Estimates, from a fitted model

For each compound: ML-estimated Debye temperature Θ_D [K]; ML-estimated thermal expansion coefficient [10⁻⁶/K]; ML-estimated modulus of compression [gigapascals]; ML-estimated mean atomic volume [Å³]
EuScN, 330 11.6 80 19.07
Mo5SiGe2, 500 8.4 235 14.65
CaZnGe3, 300 16.2 62 20.8
TaTe0.74Se1.26, 170 11.0 45.9 23.6
Sr2GaTe4, 170 17.5 29.2 33.8
Y0.4Sc0.6Fe2Si2, 530 11.0 142 14.27
RuCo2B, 440 9.5 275 10.15
SePt, 190 6.7 104 20.7
Gd1.6Sc0.4Rh3.5S2, 260 10.6 135 17.10
Co2.646Pt0.294Ge0.3Al0.76, 370 12.2 190 12.00
CaPt5As3, 210 11.4 145 17.52
Zr3Tl2I12O, 110 25.3 14.2 37.9
GaO0.1N0.9, 590 4.5 193 11.57
ZrNb6O17, 470 4.7 167 12.69
K2S5O15.97Se0.03, 240 35.1 15.0 14.84
AlGe2, 320 14.5 67 19.42
MnSiSb2, 230 8.3 48.9 25.4
LaSi2IrSb4, 250 10.9 82 24.2
Ni4Sb9.17Sn2.83, 240 13.3 80 22.7
MnC6, 720 5.3 152 9.09
Al1.01Co0.495Ni0.396Ga0.099, 560 11.6 154 12.54
Ga5SiSe2, 270 12.3 54 22.2
Sb0.05Ce0.95 (Fm-3m), 140 8.4 24.2 32.7
Sm4P6Pd7, 280 14.4 121 17.00
Nb0.24Pt0.76, 300 8.7 260 15.31
PtPd2Ce, 240 11.9 147 17.80
Y3Ti2Ge5Ni5, 360 12.1 120 16.15
Ir0.9Sb0.84Se0.9S0.1, 300 7.6 144 19.50
Sc5W24 (I-43m), 330 5.4 257 16.84
Sn2C5Si, 520 4.8 151 12.86
NbS2Tl, 190 13.2 57 21.1
Si2Pt5, 260 10.7 232 14.53